# Properties predicted by machine learning for possibly hypothetical materials (not first-principles results)

ML-RPBE gives a (112) slab of Ba2Sc3CrO8 [C2/m] an adsorption energy of NH by RPBE of 0.48 eV.
ML-r2SCAN+rVV10 gives TlAuTe [Pbca] (remark: without LO-TO splitting) a highest zone-center phonon of 162 cm-1.
ML-r2SCAN+rVV10 gives Ni(111)/fluorite-type BaF2(111) (remark: this method failed a lab check) a work of separation of 0.59 J/m².
ML-r²SCAN gives Ta in Ti at 600 K a free energy of segregation to grain boundaries of -0.21 eV.